Machine-learning estimates, not calculations

According to ML-predicted r²SCAN+rVV10, YSi2 (10-10) (P6/mmm) with a RuO2 (100) (P42/mnm) overlayer has a separation work of 3.93 J/m².

At the ML-predicted r²SCAN+rVV10 level, LiAlGe (110) (F-43m) with a SnF3 (100) (Fm-3m) overlayer shows a separation work of 1.39 J/m².